Machine-learning estimates for known or invented materials (not simulated directly):

ML-r²SCAN+rVV10 run on α-W(100)/orthorhombic ScAlN₂(100) [wurtzite (11-20)] interface (remark: this method failed a lab check) finished: work of separation = 3.21 J/m²
ML-r²SCAN+rVV10 run on bcc Na(110)/CaFe2O4-type SrIn₂O₄(001) interface (remark: this method failed a lab check) finished: work of separation = 1.09 J/m²
ML-r²SCAN+rVV10 run on trigonal CuScS₂(112̄0)/trigonal ZrSe₂(0001) interface (remark: this method failed a lab check) finished: work of separation = 0.37 J/m²
ML-r²SCAN+rVV10 run on hexagonal YB₂(101̄1)/rhombohedral MoS₂(0001) interface (remark: this method failed a lab check) finished: work of separation = 1.00 J/m²
ML-r²SCAN+rVV10 run on orthorhombic P₂O₅(100)/cubic C(100) interface, lattice match 2 (remark: this method failed a lab check) finished: work of separation = 0.30 J/m²
ML-r²SCAN+rVV10 run on trigonal MgAl₂C₂(0001)/hexagonal ZnO(0001)A interface (remark: this method failed a lab check) finished: work of separation = 2.59 J/m²
ML-r²SCAN+rVV10 run on orthorhombic SiS₂(100)/wurtz-stannite Cu₂MgSiS₄(110) interface (remark: this method failed a lab check) finished: work of separation = 0.20 J/m²
ML-r²SCAN+rVV10 run on cubic LaS(100)/orthorhombic YGe(111) interface (remark: this method failed a lab check) finished: work of separation = 1.23 J/m²
ML-r²SCAN+rVV10 run on cubic ZrIr₃(111)/monoclinic Ga₂S₃(010) interface (remark: this method failed a lab check) finished: work of separation = 2.16 J/m²
ML-r²SCAN+rVV10 run on α-Al(111)/tetragonal Cu₂HgSiTe₄(001) interface, lattice match 2 (remark: this method failed a lab check) finished: work of separation = 0.83 J/m²
ML-r²SCAN+rVV10 run on trigonal TiSe₂(0001)/fcc Pb(111) interface (remark: this method failed a lab check) finished: work of separation = 0.70 J/m²
ML-r²SCAN+rVV10 run on hexagonal C(0001)/cubic BaSnO₃(110) interface (remark: this method failed a lab check) finished: work of separation = 0.31 J/m²